# Estimates from a network trained on simulations for possibly hypothetical materials

ML-r2SCAN+rVV10 run on orthorhombic C24H36N2O6 (space group P2_12_12) finished: me* = 9.1 m0
ML-r2SCAN run on SrAg3In2 (space group P63/mmc), (10-10) surface finished: γ_surf = 0.74 J/m²
ML-r2SCAN+rVV10 run on amorphous La65Al30Zr5 oxide (remark: a learned potential made the glass) finished: density = 5.50 g cm⁻³
ML-r2SCAN+rVV10 run on tetragonal Rh4Pt2SnGe(001) (space group P4/mmm) finished: γ_surf = 2.21 J/m²
ML-r2SCAN run on orthorhombic Mo4Ge3Si5 (space group Fmmm) finished: B0 = 205 GPa
ML-r2SCAN+rVV10 run on Ca15SiGe6Te7S4 (space group Cmce) finished: formation energy = -1.56 eV/atom
ML-r2SCAN+rVV10 run on Pt(001) deposited on FeSi-type RhSi(110) (remark: this method failed a lab check) finished: ideal work of separation = 4.11 J/m²
an ML model of a dielectric-dependent hybrid+SOC run on BaTi0.5Ge0.5O3/Ba0.5Sr0.5Sn0.75Ge0.25O3 on YInO3(001) (remark: this method failed a lab check) finished: conduction-band offset (second layer minus the first layer) = -1.38 eV